crystal  symmetry  case  functional  remark  result
glassy Hf0.56Zr0.38Y0.06O1.97  -  -  ML-r²SCAN+rVV10  a learned potential made the glass  dens. 7.74 g/cc
Ba2CaRhO6  Fm-3m  (111) surface, from the bulk band edges  ML-r2SCAN meta-GGA  -  valence band maximum below the vacuum level 3.03 eV
tetragonal Ca11C2N10  P42/mnm, No. 136  -  ML-r2SCAN meta-GGA  -  conduction-band effective mass 0.51 m_0
Pd2Ge/4H-SiC(000-1)  -  -  ML-r2SCAN meta-GGA  -  areal energy density of the interface 1.54 J/m2
Ge0.65625Si0.34375/Ga0.625In0.375P heterojunction, strained to GaAs (110)  -  -  ML-HSE06 with spin–orbit coupling  this method failed a lab check  conduction-band offset (In0.375Ga0.625P minus Si0.34375Ge0.65625) 0.28 eV
glassy aluminum lanthanum titanium oxynitride (La/(Al+La+Ti) = 0.45, Ti/(Al+La+Ti) = 0.06, N/(N+O) = 0.33)  -  -  an ML model of a learned potential  -  dens. 4.81 g/cc
glassy Ga0.04Ge0.29Te0.67  -  -  ML-r²SCAN+D3  a learned potential made the glass  estimated E_g (without band tails) 0.91 eV
Hf0.4Ge0.6O2/4H-SiC stack  -  -  ML-r²SCAN with hybrid band edges  a learned potential made the glass; this method failed a lab check  electron tunneling barrier 0.46 eV